monoclinic Cs3DyLu2W6O24 in Cc, #9 was studied in ML-r²SCAN, where its phonon free energy at 1000 K equals -262 meV/atom.